Estimated by a model fitted to DFT

With surrogate r2SCAN+rVV10, we obtain for mullite-type Bi$_{2}$Al$_{4}$O$_{9}$(100) covered by hexagonal Nb$_{2}$AlC(0001) (remark: this method failed a lab check: work of separation) an ideal work of separation of 0.9 J m⁻².
With surrogate r2SCAN+rVV10, we obtain for tetragonal MnF$_{2}$(101) covered by hexagonal AgCoO$_{2}$(0001) an ideal work of separation of 0.8 J m⁻².
Calculations on cubic MgS(100) covered by cubic Ta$_{3}$Al$_{2}$C(100) with surrogate r2SCAN+rVV10 (remark: this method failed a lab check: work of separation) yield an ideal work of separation of 1.3 J m⁻².
Calculations on antifluorite Na$_{2}$O(111) covered by NiAs-type RhTe(10-11) with surrogate r2SCAN+rVV10 (remark: this method failed a lab check: work of separation) yield an ideal work of separation of 0.8 J m⁻².
Calculations on P42/mnm RuO2(110) on C2/c Ta2O5(111) with surrogate r2SCAN+rVV10 (remark: this method failed a lab check: work of separation) yield an ideal work of separation of 0.9 J m⁻².
Calculations on C2/m NbTe2(10-1) on Fd-3m Ca2Ta2O7(100) with surrogate r2SCAN+rVV10 (remark: this method failed a lab check: work of separation) yield an ideal work of separation of 0.5 J m⁻².
Calculations on trigonal CaMg$_{2}$Bi$_{2}$(0001) covered by zinc-blende BeTe(110) with surrogate r2SCAN+rVV10 yield an ideal work of separation of 0.5 J m⁻².
Calculations on cubic LiI(110) covered by tetragonal SnF$_{4}$(001) with surrogate r2SCAN+rVV10 yield an ideal work of separation of 0.3 J m⁻².
Calculations on Ru(0001) on BaWO4(101) (scheelite structure) with surrogate r2SCAN+rVV10 (remark: this method failed a lab check: a work of adhesion's change between two substrates) yield an ideal work of separation of 0.7 J m⁻².
Calculations on I41/amd Mg2NF(001) on Fm-3m CoO(100) with surrogate r2SCAN+rVV10 yield an ideal work of separation of 2.4 J m⁻².
With surrogate r2SCAN+rVV10, we obtain for cubic Mg$_{2}$Sn(111) covered by cubic GaSb(111)A an ideal work of separation of 0.9 J m⁻².
With surrogate r2SCAN+rVV10, we obtain for I41md NbAs(001) on Pm-3m YAg(110) an ideal work of separation of 3.1 J m⁻².